Task: estimate the ML-r2SCAN meta-GGA result for Ge3Sn5 in P4/mmm.
Answer: L* value 87.1